# Learned estimates of DFT results for known or invented materials (not simulated directly)

SrHfO$_{3}$/LaScO$_{3}$ heterojunction (substrate: SrTiO$_{3}$(001))
functional: an ML model of a dielectric-dependent hybrid + spin-orbit coupling
remark: this method failed a lab check
conduction-band offset (second layer minus the first layer): 0.39 eV

K$_{0.5}$Ag$_{0.5}$Nb$_{0.75}$Sb$_{0.25}$O$_{3}$/KNb$_{0.25}$Ta$_{0.75}$O$_{3}$ heterojunction (substrate: La$_{0.5}$Y$_{0.5}$AlO$_{3}$(001))
functional: an ML model of a dielectric-dependent hybrid + spin-orbit coupling
remark: this method failed a lab check
conduction-band offset (second layer minus the first layer): 0.31 eV